Surrogate-model predictions for real and hypothetical materials:

ML-DFT-r2SCAN predicts that AgCaCoGe (P4/nmm) has a Drude plasma energy ħΩ_p of 4.03 eV.
ML-DFT-r2SCAN gives Al2NbO5 (P-1) a static k value of 15.3.
ML-DFT-r2SCAN predicts that the (130) surface of GaPbO4 (Cmmm) has a work function Φ of 6.64 eV.
ML-r2SCAN+rVV10 predicts that Fm-3m Cu (100) with a Pnma SrZrO3 (001) overlayer, fit 2 (remark: this method failed a lab check) has an ideal work of separation (W_sep) of 1.42 J m⁻².
ML-DFT-HSE06 gives a (010) slab of La2O7SrTiZr (P2) (from the bulk band edges) an E_vac − E_VBM of 2.86 eV.
ML-r2SCAN+rVV10 gives NaScSe2 (P2) (at 300 K) a monoisotopic lattice thermal conductivity of 3.4 W/(m K).
ML-DFT-r2SCAN predicts that a (011) slab of AgCu6Ga6 (Immm) has a work function Φ of 4.45 eV.
ML-r2SCANh gives Ba4O24Rb2Sb2Sn7 (P-1) (remark: without LO-TO splitting) an ω_max(Γ) of 733 cm⁻¹.
ML-DFT-r2SCAN gives BiClMgO2 (P4mm) an effective mass of holes of 1.59 mₑ.
ML-DFT-HSE06 gives Bi2CsRb (P21/c) a predicted E_gap of 0.69 eV.
ML-RPBE predicts that the (110) surface of Sr2NiScPO3 (P4/nmm) has a RPBE ΔE_ads(*H) of -0.34 eV.
ML-DFT-r2SCAN gives a (11-22) slab of La2Mg3Sn3 (P63/mcm) a surface energy σ of 0.78 J m⁻².
ML-DFT-r2SCAN gives AsGe6P2Te12Tl3 (Pm) a predicted E_gap of 0.40 eV.
ML-r2SCAN+rVV10 gives monolayer WSSe (S side down) on NiTe2 an unrelaxed interfacial cleavage energy of 0.29 J m⁻².
ML-r2SCAN+rVV10 gives Fdd2 Ba3P4 (010) with a P63/mmc Ti2AlN (0001) overlayer, fit 2 (remark: this method failed a lab check) an ideal work of separation (W_sep) of 2.48 J m⁻².
ML-r2SCAN+rVV10 gives C12H12N4O3 (P-1) a heat of formation of -0.14 eV per atom.
ML-r2SCAN+rVV10 gives a-Pb36Ge30As14Se20 (at.%) (remark: a learned potential made the glass) a formation energy of -0.12 eV per atom.
ML-DFT-r2SCAN gives a neutral P vacancy defect (Va_P) in P19V15 (P63/m) (P-rich) an E_form of 1.93 eV.
an ML model of a learned potential predicts that a-As12Sb9Se79 (at.%) has a specific mass of 4.43 g/cm3.
ML-DFT-r2SCAN gives CaO11Ti5 (P21/c) an isotopically pure average lattice thermal conductivity at room temperature (r2SCAN, BTE) of 2.91 W/(m K).
ML-DFT-HSE06 predicts that O4PtSr2 (P-62m) has a predicted E_gap of 2.55 eV.
ML-DFT-r2SCAN predicts that Ag6CuMg2Pd2Pt (P-1) has a predicted E_gap of 0.00 eV.
ML-r2SCAN+rVV10 gives the single-layer ZrSe3/ZrSiS interface an unrelaxed interfacial cleavage energy of 0.36 J m⁻².
ML-r2SCAN+rVV10 with HSE06 band edges predicts that the Bi (0001)/ZrSiO4 (100) interface has a barrier height ΦBn of 1.91 eV.
ML-DFT-r2SCAN predicts that the (010) surface of Sc2ZnMoOs2 (P-1) has a work function Φ of 3.81 eV.
ML-r2SCAN with hybrid band edges gives amorphous LaYO3 deposited on GaN (remark: a learned potential made the glass; this method failed a lab check) a CBO (LaYO3 relative to GaN) of 1.59 eV.
ML-DFT-r2SCAN predicts that Gd2O7S7Ti4Y2 (I4mm) has an electron band mass of 0.56 mₑ.
ML-DFT-r2SCAN predicts that a (111) slab of Rh9Si (P4/mmm) has a surface energy σ of 2.27 J m⁻².
ML-DFT-r2SCAN gives a (001) slab of AuNaS (Cmce) an E_vac − E_VBM of 4.51 eV.
ML-r2SCAN+rVV10 predicts that a-(TiO2)0.88(ZnO)0.12 (remark: a learned potential made the glass) has a Young's modulus E of 121 GPa.
ML-HSE06+SOC gives Zn0.1875Cd0.125Mg0.6875S/Al0.5Ga0.5As0.4375Sb0.5625 on InP(110) (remark: this method failed a lab check) a CBO (Al0.5Ga0.5As0.4375Sb0.5625 relative to Zn0.1875Cd0.125Mg0.6875S) of 0.35 eV.
ML-r2SCAN+rVV10 gives Fm-3m Cu (111) with a Pbcn Mo2C (111) overlayer, fit 4 (remark: this method failed a lab check) an ideal work of separation (W_sep) of 3.40 J m⁻².